# Approximate values from a learned model (not calculations)

[ML-DFT (r2SCAN)] Ge₄Pd₃Y₂Zn in P4̄m2, No. 115: bulk modulus K = 116 GPa
[ML-r2SCAN+rVV10] AlBiLa₃Se₇ in P6₃, No. 173: bulk modulus K = 48 GPa
[ML-r2SCAN+rVV10] Cu₃FK₂S₂ in R3̄m, No. 166: bulk modulus K = 29 GPa
[ML-DFT-PBEsol] GeNTi₂ in Imma, No. 74: bulk modulus K = 181 GPa
[ML-DFT (r2SCAN)] Mg2ScZn in P4/mmm: bulk modulus K = 56 GPa
[ML-DFT (r2SCAN)] GeYAu in Imm2: bulk modulus K = 98 GPa
[ML-DFT (r2SCAN)] KAcCr2O8 in P-3m1: bulk modulus K = 35 GPa
[ML-r2SCAN+rVV10] Ca5As4 in Cmce: bulk modulus K = 51 GPa
[ML-DFT (r2SCAN)] B₂Cr₅W₄ in Cmmm, No. 65: bulk modulus K = 295 GPa
[ML-DFT (r2SCAN)] Ag₃Ga₂Zn in Pmmn, No. 59: bulk modulus K = 92 GPa
[ML-DFT (r2SCAN)] C₆H₃ClF₅N in P1̄, No. 2: bulk modulus K = 10 GPa
[ML-DFT (r2SCAN)] AsCuGa₅PtRh₅ in P4/mmm, No. 123: bulk modulus K = 190 GPa
[ML-DFT (r2SCAN)] Co₃O₉SbTe₂ in R3̄c, No. 167: bulk modulus K = 71 GPa
[ML-r2SCAN+rVV10] ordered CsSn₀.₅Ge₀.₅Se₂ in P2₁/c, No. 14: bulk modulus K = 16 GPa
[ML-DFT (r2SCAN)] C₃OZr₄ in Pm3̄m, No. 221: bulk modulus K = 231 GPa
[ML-DFT (r2SCAN)] Fe₄Ti₉V₃Zn₈ in P3̄m1, No. 164: bulk modulus K = 117 GPa
[ML-DFT (r2SCAN)] Cu₃MnZn₄ in Pmma, No. 51: bulk modulus K = 120 GPa
[ML-DFT (r2SCAN)] Al14As3P11 in P3: bulk modulus K = 86 GPa
[ML-r2SCAN+rVV10] H₃O₄Re in R3, No. 146: bulk modulus K = 27 GPa
[ML-DFT (r2SCAN)] Au₃Hf₃Nb₆Ni₄Pd₂ in P4̄m2, No. 115: bulk modulus K = 186 GPa
[ML-r2SCAN+U] BaBeMnO4 in I4mm: bulk modulus K = 144 GPa
[ML-DFT (r2SCAN)] Tb2Mg3Ni2 in Cmmm: bulk modulus K = 54 GPa
[ML-DFT (r2SCAN)] Ta5NbAl6 in Immm: bulk modulus K = 166 GPa
[ML-r2SCAN+rVV10] AtAu₄Cl₃ in Cmm2, No. 35: bulk modulus K = 17 GPa
[ML-DFT (r2SCAN)] DySc2Ta3N6 in P63/mcm: bulk modulus K = 274 GPa
[ML-DFT (r2SCAN)] In₂N₉Ti in P4/mmm, No. 123: bulk modulus K = 61 GPa
[ML-DFT (r2SCAN)] Ag₅Fe₂Pd₇Y₂ in Fm3̄m, No. 225: bulk modulus K = 126 GPa
[ML-DFT (r2SCAN)] ordered Hf₀.₅Ti₀.₅Nb₅GaSb in Cmmm, No. 65: bulk modulus K = 159 GPa
[ML-DFT (LDA)] Hf₂Nb₂W₂Zn in I4mm, No. 107: bulk modulus K = 182 GPa
[ML-DFT (r2SCAN)] Cu₂KO₄ in P2/c, No. 13: bulk modulus K = 36 GPa
[ML-DFT (r2SCAN)] Ir₅TaTi₆ in P6̄m2, No. 187: bulk modulus K = 228 GPa
[ML-r2SCAN+rVV10] F₆OSr₄ in P4₂/nmc, No. 137: bulk modulus K = 72 GPa